ML-r²SCAN+rVV10 predicts that GaAlAs₂O₈ in R3 has a hole effective mass mh* of 6 m_e.
ML-DFT-r2SCAN gives Sc₄Cu₃V₂O₁₄ in P-1 a hole effective mass mh* of 14 m_e.
ML-r²SCAN+rVV10 predicts that Cs₃Tl₃SnHg₄Br₂₀ in R-3m has a hole effective mass mh* of 4 m_e.
ML-DFT-r2SCAN gives TlCu(SeO4)(OH) in P21/m a hole effective mass mh* of 8 m_e.